Approximate values: calculated results with some random noise added.

For Al0.3125Ga0.6875As0.9375Sb0.0625/Hg0.4375Zn0.5Mg0.0625S0.875Te0.125 on GaAs(110), the approximate HSE06 with spin–orbit coupling VBO (first layer − the second layer) is 0.68 eV.
The table lists the approximate r²SCAN dopant segregation energy (interface minus Ge bulk) for C replacing Ge or Si at the interface between Ge and the Si(110) substrate (1.59×10¹⁴ per cm²) as about -0.29 eV.
For the activation energy of diffusion of vacancy-mediated vanadium diffusion on the Rh sublattice in fcc Rh (Fm-3m), approximate r²SCAN yields about 3.50 eV.
What does approximate HSE06 give for the association energy (neutral defects, energy cost of separating the pair) of Al-site Ca paired with Al-site Si in α-Al2O3? 7.23 eV.
Our approximate r²SCAN+rVV10 with HSE06 band edges estimate of the VBO (film − the substrate) for the P63/mmc MoS2(0001)/Pna21 CdP2(100) heterojunction is about -0.64 eV.
Method: approximate r²SCAN+rVV10 with HSE06 band edges; property: VBO (bottom layer − the top layer); structure: 1L-GaS/1L-SnS (remark: this method failed a lab check: barrier for holes); value: about 1.67 eV.
Here the barrier to migration in the [0 0 1] direction for As migration by the interstitial mechanism in Ga2O3 (C2/m, β-phase, charge +5) (remark: r2SCAN's barrier changed by +0.31 eV from the smaller supercell to the larger, so it may not be converged in the cell's size; In r2SCAN a form with the displaced host atom further from the guest, or the host further rearranged, lies up to 0.4 eV below the lowest compact form) is given by approximate HSE06 as 1.6 eV.
Property: CBO (second layer − the first layer); system: Zn0.0625Mg0.9375Se0.5Te0.5/CdSe on GaSb(001); approximate HSE06 with spin–orbit coupling value: -1.20 eV.
In approximate r²SCAN, the energy of vacancy formation associated with migration of the Pd_{Ta}–Va_{Ta} pair in bcc Ta (Im-3m) is about 3.39 eV.
For Tl in place of Ge or Si at the interface of Si0.5Ge0.5 on Ge(001) (1.55×10¹⁴ per cm²) (remark: the alloy is an ordered stand-in), the interface segregation energy with respect to a bulk-like site in Si0.5Ge0.5 expected from approximate HSE06 is about -0.21 eV.
As for Bi in place of Ge or Si at the interface of Si0.5Ge0.5 on Si(110) (0.6×10¹⁴ per cm²) (remark: the alloy is an ordered stand-in), the dopant segregation energy (interface minus Si bulk) with approximate r²SCAN comes out at 0.01 eV.
Note that the approximate r²SCAN relative solute energy in bulk Si0.5Ge0.5 (solute in bulk Ge taken as zero) for P in place of Ge or Si at the interface of Si0.5Ge0.5 on Ge(001) (1.55×10¹⁴ per cm²) (remark: the alloy is an ordered stand-in) is -0.36 eV.
Note on S on As's site next to a vacancy of As in zinc-blende GaAs (F-43m) (remark: S_As–v_As(-1) can rearrange into a lower defect; the host may rearrange around S_As–v_As(-1); S_As–v_As can rearrange into a lower defect; v_As can rearrange into a lower defect): association energy (Fermi energy at the conduction band edge, energy cost of separating the pair) with approximate HSE06 is about 0.0 eV.
Approximate r²SCAN | a solid solution of iodine in tungsten at a temperature of 700 K | intergranular segregation free energy | -2.37 eV
